Machine-learning estimates, not calculations

Formula	Method	Remark	Work of separation [J/m2]
R-3m MoB2(10-14)/Pnma TiB(101)	surrogate r2SCAN+rVV10	-	5.7
Na(110) on HfSiO4(101) (zircon structure)	surrogate r2SCAN+rVV10	this method failed a lab check: a work of adhesion's change between two substrates	1.1
Co(0001) on top of Mo2B(101)	surrogate r2SCAN+rVV10	this method has passed no lab check, and failed one on pairs that react	4.5
P2_1/m ZrS3(001)/P4mm PbTiO3(100)	surrogate r2SCAN+rVV10	-	0.4
P-3m1 Ti2O(10-10)/Cmcm ScGe(111)	surrogate r2SCAN+rVV10	-	3.3
R-3m HgIn(01-12) on P-31m Ta2N(11-2-1)	surrogate r2SCAN+rVV10	-	2.2
Fd-3m NdPt2(111)/Pm-3m ZrIr3(100)	surrogate r2SCAN+rVV10	-	4.5
Pm-3m SrHg(110)/I4/mmm In(001)	surrogate r2SCAN+rVV10	-	1.4
P-62m Pt2Ge(10-11)/Pm-3m RuAl(100)	surrogate r2SCAN+rVV10	-	4.4
Mo(110) on top of PdSi(111)	surrogate r2SCAN+rVV10	this method has passed no lab check, and failed one on pairs that react	4
P-31m Ta2N(10-10) on Ibam Ba2ZnBi2(010)	surrogate r2SCAN+rVV10	this method failed a lab check: work of separation	1.8
C2/m CoGe(001)/R-3m Sr3V2O8(01-12)	surrogate r2SCAN+rVV10	this method failed a lab check: work of separation	1.5
Cr(110) on top of SrO(001)	surrogate r2SCAN+rVV10	this method failed a lab check: a work of adhesion's change between two substrates	1.2
R-3 Ba2BiSbO6(11-20)/Pm-3m CsAu(110)	surrogate r2SCAN+rVV10	-	0.5
P6_3/mmc Ta2AlC(0001)/Fddd SrN6(011)	surrogate r2SCAN+rVV10	this method failed a lab check: work of separation	2
P6/mmm LaGa2(0001)/F-43m ZnS(111)A	surrogate r2SCAN+rVV10	this method failed a lab check: work of separation	1.7